A fitted model's guesses:

ML-r²SCAN run on amorphous aluminum silicon oxynitride (Al₀.₇₅Si₀.₂₅O₁.₁₂₂N₀.₃₃₅) (remark: a learned potential made the glass) finished: zero-frequency dielectric constant = 8.3
ML-r²SCAN run on a-P₀.₄₇B₀.₃₉Sr₀.₁₄O₁.₉ (remark: a learned potential made the glass) finished: zero-frequency dielectric constant = 5.37
ML-r²SCAN run on a-Sn₀.₆₈Si₀.₃₂Ox (remark: a learned potential made the glass) finished: zero-frequency dielectric constant = 10.6
ML-r²SCAN run on amorphous gallium indium zinc oxide (In/(Ga+In+Zn) = 0.25, Zn/(Ga+In+Zn) = 0.14) (remark: a learned potential made the glass) finished: zero-frequency dielectric constant = 12.8
ML-r²SCAN run on a-SiH (atomic ratio Si:H = 82:18, 2.191 g/cc) (remark: a learned potential made the glass) finished: zero-frequency dielectric constant = 14.4
ML-r²SCAN run on amorphous Hf54Zr12Sb15Te19 (remark: a learned potential made the glass) finished: zero-frequency dielectric constant = 18.6
ML-r²SCAN run on a-Ca₀.₆₉Zn₀.₃₁Ox (remark: a learned potential made the glass) finished: zero-frequency dielectric constant = 13.4
ML-r²SCAN run on amorphous Ta27Fe16H57 at 2.895 g/cm³ (remark: a learned potential made the glass) finished: zero-frequency dielectric constant = 15.3
ML-r²SCAN run on a-Ga₀.₆₆Zn₀.₂₅W₀.₀₉O₁.₅₁ (remark: a learned potential made the glass) finished: zero-frequency dielectric constant = 11.9
ML-r²SCAN run on a-Se₀.₈₂Ti₀.₁₃Ge₀.₀₅ (remark: a learned potential made the glass) finished: zero-frequency dielectric constant = 10.7
ML-r²SCAN run on a-Ta₀.₄₇Pb₀.₂₉Sn₀.₂₄O₁.₉₅ (remark: a learned potential made the glass) finished: zero-frequency dielectric constant = 18.8
ML-r²SCAN run on a-Bi₀.₆₄Nb₀.₂₄Al₀.₁₂O₁.₇₄ (remark: a learned potential made the glass) finished: zero-frequency dielectric constant = 25.9
ML-r²SCAN run on a-B₀.₈₃Nb₀.₁₇Ox (remark: a learned potential made the glass) finished: zero-frequency dielectric constant = 5.70
ML-r²SCAN run on a-Zr₀.₄₄Ti₀.₃₃Nb₀.₂₃O₂.₁₂ (remark: a learned potential made the glass) finished: zero-frequency dielectric constant = 25.4
ML-r²SCAN run on amorphous Ge28Se62Te10 (remark: a learned potential made the glass) finished: zero-frequency dielectric constant = 9.1
ML-r²SCAN run on a-Sn₀.₅Ga₀.₃₇Al₀.₁₃O₁.₇₅ (remark: a learned potential made the glass) finished: zero-frequency dielectric constant = 13.0